Estimated by a model fitted to DFT

1. Cmcm Gd3NbO7(010) with an I4/mmm BaO2(001) overlayer: ML-predicted r2SCAN+rVV10 work of separation 0.75 J/m²
2. P-4m2 AlInP2(112) [zincblende (110)] with a Fm-3m La(111) overlayer: ML-predicted r2SCAN+rVV10 (remark: this method failed a lab check: work of separation) work of separation 2.13 J/m²
3. Pmmn RuB2(110) on R3m InSe(0001): ML-predicted r2SCAN+rVV10 (remark: this method failed a lab check: work of separation) work of separation 0.5 J/m²
4. Fm-3m ZrO2(110) with an I4_1/amd Sn(100) overlayer: ML-predicted r2SCAN+rVV10 (remark: this method failed a lab check: work of separation) work of separation 0.63 J/m²
5. P4/nmm CuMnAs(001) with a Fm-3m Ca(110) overlayer: ML-predicted r2SCAN+rVV10 work of separation 2.49 J/m²
6. Fm-3m ThSe(100) with a Pnma SrNbO3(010) overlayer: ML-predicted r2SCAN+rVV10 work of separation 2.33 J/m²
7. I4/mcm Mo5Ge3(100) with a Fd-3m LaNi2(100) overlayer: ML-predicted r2SCAN+rVV10 work of separation 2.56 J/m²
8. P63/mmc Ru2B3(10-12) on P42/mnm TiO2(100): ML-predicted r2SCAN+rVV10 (remark: this method failed a lab check: work of separation) work of separation 1.72 J/m²
9. Im-3m Nb(110) with a Pm-3n Nb3Au(100) overlayer: ML-predicted r2SCAN+rVV10 work of separation 4.45 J/m²
10. Im-3m Na(110) with an I4/mmm In(101) overlayer: ML-predicted r2SCAN+rVV10 work of separation 0.94 J/m²
11. P-3m1 La2O2Se(0001) with a Fm-3m Mg2Sn(111) overlayer: ML-predicted r2SCAN+rVV10 work of separation 0.88 J/m²
12. Fm-3m NiO(100) with a Fm-3m Cu(100) overlayer: ML-predicted r2SCAN+rVV10 (remark: this method failed a lab check: work of separation) work of separation 1.29 J/m²
13. Fm-3m Rb2PbCl6(100) with a Fm-3m TiC(100) overlayer: ML-predicted r2SCAN+rVV10 (remark: this method failed a lab check: work of separation) work of separation 0.25 J/m²
14. P2_1/c TlAsS2(001) with a P4/mmm CoPt(001) overlayer: ML-predicted r2SCAN+rVV10 (remark: this method failed a lab check: work of separation) work of separation 2.37 J/m²
15. I-42d AgGaS2(101) with a Fm-3m Al(100) overlayer: ML-predicted r2SCAN+rVV10 (remark: this method failed a lab check: work of separation) work of separation 1.42 J/m²
16. Fm-3m CaSe(100) with an I4/mmm XeF2(101) overlayer: ML-predicted r2SCAN+rVV10 work of separation 0.64 J/m²
17. F-43m TbNiSb(110) with a F-43m InSb(110) overlayer: ML-predicted r2SCAN+rVV10 work of separation 1.65 J/m²
18. Cd(0001) on CaCO3(10−14) (calcite structure): ML-predicted r2SCAN+rVV10 (remark: this method failed a lab check: a work of adhesion's change between two substrates) work of separation 0.39 J/m²
19. Fm-3m ThN(100) with a P-6m2 MoC(11-20) overlayer: ML-predicted r2SCAN+rVV10 work of separation 2.68 J/m²
20. Fm-3m Pb(111) on Fm-3m TiC(100): ML-predicted r2SCAN+rVV10 work of separation 1.32 J/m²
21. R-3m CuCrO2(1-102) with a Fm-3m ThGe(100) overlayer: ML-predicted r2SCAN+rVV10 (remark: this method failed a lab check: work of separation) work of separation 1.46 J/m²
22. P6/mmm HfB2(10-11) on Pa-3 MgSe2(100): ML-predicted r2SCAN+rVV10 (remark: this method failed a lab check: work of separation) work of separation 2.24 J/m²
23. R-3m RbLaO2(0001) with an I4/mmm In(101) overlayer: ML-predicted r2SCAN+rVV10 (remark: this method failed a lab check: work of separation) work of separation 0.29 J/m²
24. Y(0001) on top of AlF3(10−10) (rhombohedral trifluoride type): ML-predicted r2SCAN+rVV10 (remark: this method failed a lab check: a work of adhesion's change between two substrates) work of separation 1.83 J/m²